# Machine-learning estimates for real and hypothetical materials

With ML-r2SCAN with hybrid band edges, we obtain for a-Hf0.7Si0.3O2/GaN (remark: a learned potential made the glass; this method failed a lab check) an electron barrier of 2.51 eV.
With ML-r2SCAN with hybrid band edges, we obtain for amorphous Al2Hf2Se7 on monolayer MoTe2 (remark: a learned potential made the glass; this method failed a lab check) an electron barrier of 0.89 eV.
Calculations on a-Si0.9Nd0.1O1.42N0.35/Si with ML-r2SCAN with hybrid band edges (remark: a learned potential made the glass; this method failed a lab check; 4f levels left out) yield an electron barrier of 2.46 eV.
With ML-r2SCAN with hybrid band edges, we obtain for amorphous Mg0.8Si0.2O1.2 on monolayer MoTe2 (remark: a learned potential made the glass; this method failed a lab check) an electron barrier of 2.57 eV.